Approximate values from a learned model (not simulated directly)

[ML-r2SCAN] a-SiO2/(Na,Sn)Ox/a-HfO2 (Na:Sn = 75:25 in the interlayer) (remark: a learned potential made the glass; this method failed a lab check; the HfO2 is largely crystalline): threshold shift = -1.26 V
[ML-r2SCAN] cobalt (Co) (space group P4132), isolated Ru solute atom: heat of solution from its element = 0.5 eV
[ML-r2SCAN] Fe5Zn2C3 (space group R-3m): bulk modulus = 171 GPa
[ML-r2SCAN] BaSr4Sc10Zr10Sb10S5 (space group I4/m): predicted band gap = 0.0 eV
[an ML model of a dielectric-dependent hybrid + spin-orbit coupling] PbZrO3–PbHfO3 heterointerface grown on BaHf0.25Ti0.75O3(001) (remark: this method failed a lab check): hole barrier from the first layer into the second = 0.1 eV
[ML-r²SCAN+rVV10] CaPtO3 (011) on top of PdSe (001) (remark: this method failed a lab check): work of separation = 1.4 J/m²
[ML-r²SCAN+U] CuMg14ZnO16 (space group Pmmm): bulk modulus = 170 GPa
[ML-r²SCAN+rVV10 with HSE06 band edges] Y2GeO5 (20-1)/SrAgP (0001) interface: valence offset (film less substrate) = -5.0 eV